Surrogate-model predictions

ZB GaAs, nickel interstitial adjacent to the vanadium interstitial by estimated HSE06 → E_bind (energy released on pairing) for neutral pair from neutral constituents 0.41 eV
4H-SiC, B_Si-Fe_C complex by estimated HSE06 → E_bind (energy released on pairing) for (B_Si–Fe_C)^{•} from B_Si′ + Fe_C^{••} 2.71 eV
Ga1 In1 O4 Zn1 (P2/m), La_Ga-La_Zn complex, alloy in an ordered configuration by ML-estimated HSE06 → E_bind (energy released on pairing) for neutral pair from neutral constituents 0.14 eV
alpha-Al2O3 (R-3c), Y_Al-Fe_i complex by surrogate HSE06 → E_bind (energy released on pairing) for p-type limit, E_F = E_v -0.12 eV
2H-MoS2 (P63/mmc), V_S-N_i complex by ML-estimated HSE06 → E_bind (energy released on pairing) for (V_S–N_i)′ from V_S′ + N_i^{×} 2.22 eV
alpha-quartz SiO2 (P3221), As on O's site next to interstitial F by ML-HSE06 → E_bind (energy released on pairing) for (As_O–F_i)^{•} from As_O^{•} + F_i^{×} 3.85 eV
zircon-type HfSiO4, K_Si-K_i complex by estimated HSE06 → E_bind (energy released on pairing) for (K_Si–K_i)^{•} from K_Si^{×} + K_i^{•} 1.07 eV
anatase TiO2 (I41/amd), As_O-H_i complex by estimated HSE06 → E_bind (energy released on pairing) for (As_O–H_i)^{••••••••} from As_O^{•••••••} + H_i^{•} -0.33 eV
α-SnO (P4/nmm), C_Sn-Cu_i complex by ML-predicted HSE06 → E_bind (energy released on pairing) for (C_Sn–Cu_i)^{•} from C_Sn^{×} + Cu_i^{•} 0.79 eV
baddeleyite-type HfO2, Ta_Hf-Ni_i complex by ML-predicted HSE06 → E_bind (energy released on pairing) for (Ta_Hf–Ni_i)^{×} from Ta_Hf^{×} + Ni_i^{×} 0.41 eV
Mg1 O1 (Fm-3m), Mn_Mg-N_O complex by ML-HSE06 → E_bind (energy released on pairing) for (Mn_Mg–N_O)′ from Mn_Mg^{×} + N_O′ 0.41 eV
wurtzite ZnO, Li_Zn-Sb_Zn complex by estimated HSE06 → E_bind (energy released on pairing) for (Li_Zn–Sb_Zn)^{•} from Li_Zn′ + Sb_Zn^{••} 1.06 eV
2H-AlN, B_Al-Cl_N complex by surrogate HSE06 → E_bind (energy released on pairing) for (B_Al–Cl_N)^{×} from B_Al^{×} + Cl_N^{×} 1.57 eV
antiferrodistortive SrTiO3, Sc_Ti-Se_O complex by ML-predicted HSE06 → E_bind (energy released on pairing) for (Sc_Ti–Se_O)^{•••} from Sc_Ti′ + Se_O^{••••} 0.26 eV
β-Ga2O3 (C2/m), F_O-Y_Ga complex by ML-estimated HSE06 → E_bind (energy released on pairing) for neutral pair from neutral constituents 0.16 eV
wurtzite BeO, beryllium-site phosphorus adjacent to the vanadium interstitial by ML-HSE06 → E_bind (energy released on pairing) for (P_Be–vanadium_i)^{•••••} from P_Be^{•••} + vanadium_i^{••} -2.84 eV
2H-WSe2 (P63/mmc), Fe on W's site next to Zn on W's site by estimated HSE06 → E_bind (energy released on pairing) for (Fe_W–Zn_W)′′ from Fe_W^{×} + Zn_W′′ 0.09 eV
zinc-blende ZnSe (F-43m), Li on Zn's site next to interstitial Ni by ML-estimated HSE06 → E_bind (energy released on pairing) for (Li_Zn–Ni_i)′ from Li_Zn′ + Ni_i^{×} 0.25 eV
m-ZrO2, In_Zr-Ti_Zr complex by estimated HSE06 → E_bind (energy released on pairing) for (In_Zr–Ti_Zr)′′ from In_Zr′ + Ti_Zr′ -0.13 eV
wurtzite GaN, O_N-Mn_i complex by ML-predicted HSE06 → E_bind (energy released on pairing) for (O_N–Mn_i)^{×} from O_N^{•} + Mn_i^{×} + e⁻ 0.26 eV
diamond cubic Si (Fd-3m), interstitial C next to interstitial Co by estimated HSE06 → E_bind (energy released on pairing) for (C_i–Co_i)′ from C_i′ + Co_i^{×} 1.7 eV
zinc-blende SiGe (F-43m), C on Ge's site next to a vacancy of Si, an ordered alloy by ML-predicted HSE06 → E_bind (energy released on pairing) for neutral pair from neutral constituents 0.29 eV
diamond-cubic Ge (Fd-3m), C_Ge-Te_Ge complex by surrogate HSE06 → E_bind (energy released on pairing) for neutral pair from neutral constituents 0.42 eV
C-type Y2O3, Hf_Y-Sc_Y complex by ML-predicted HSE06 → E_bind (energy released on pairing) for n-type limit, E_F = E_c 0.07 eV